compound; functional; remark; result
PbF₂ (111) on CuGaSe₂ (110); ML-r2SCAN+rVV10 with HSE06 band edges; -; electron barrier from CuGaSe₂ into PbF₂ 1.17 eV
SrS (100) on Ba₂ZnSb₂ (010); ML-r2SCAN+rVV10 with HSE06 band edges; -; electron barrier from Ba₂ZnSb₂ into SrS 0.55 eV
Rb₂CaH₄ (001) on tetragonal ZrO₂ (100), lattice match 2; ML-r2SCAN+rVV10 with HSE06 band edges; -; electron barrier from ZrO₂ into Rb₂CaH₄ -0.64 eV
P2/c ScTaO4(010) on R3m InSe(0001), fit 2; ML-r2SCAN+rVV10 with HSE06 band edges; -; electron barrier from InSe into ScTaO₄ 2.45 eV
PdSe (001) on BaMoO₄ (001), lattice match 2; ML-r2SCAN+rVV10 with HSE06 band edges; -; electron barrier from BaMoO₄ into PdSe -1.45 eV
F-43m HoNiSb(100) on I-4 Cu2ZnSnS4(001); ML-r2SCAN+rVV10 with HSE06 band edges; 4f levels left out; electron barrier from Cu₂ZnSnS₄ into HoNiSb -0.09 eV
c-BN (110) on FeF₂ (101); ML-r2SCAN+rVV10 with HSE06 band edges; -; electron barrier from FeF₂ into BN 1.15 eV
P63/mmc CuAlO2(10-10) on C2/m Sc2Si2O7(110); ML-r2SCAN+rVV10 with HSE06 band edges; -; electron barrier from Sc₂Si₂O₇ into CuAlO₂ -0.28 eV
SrSe (100) on MgTe₂O₅ (010); ML-r2SCAN+rVV10 with HSE06 band edges; -; electron barrier from MgTe₂O₅ into SrSe 0.79 eV
P4/nmm LaOF(101) on P63/mmc MoSe2(0001); ML-r2SCAN+rVV10 with HSE06 band edges; -; electron barrier from MoSe₂ into LaOF 3.68 eV
Ca₃Ti₂O₇ (100) on PbS (100); ML-r2SCAN+rVV10 with HSE06 band edges; -; electron barrier from PbS into Ca₃Ti₂O₇ 1.07 eV
CaB₂O₄ (101) on orthorhombic CsPbBr₃ (010); ML-r2SCAN+rVV10 with HSE06 band edges; -; electron barrier from CsPbBr₃ into CaB₂O₄ 2.72 eV
Ba₃SiO₅ (001) on CuBSe₂ (110); ML-r2SCAN+rVV10 with HSE06 band edges; -; electron barrier from CuBSe₂ into Ba₃SiO₅ 2.76 eV
BaZnOS (010) on Ba₂TiO₄ (010); ML-r2SCAN+rVV10 with HSE06 band edges; -; electron barrier from Ba₂TiO₄ into BaZnOS -1.77 eV
Sm₂O₂S (01-11) on AlGaN₂ (100) [wurtzite (11-20)]; ML-r2SCAN+rVV10 with HSE06 band edges; 4f levels left out; electron barrier from AlGaN₂ into Sm₂O₂S -0.55 eV
SiGe (110) on BaO (100); ML-r2SCAN+rVV10 with HSE06 band edges; -; electron barrier from BaO into SiGe -0.46 eV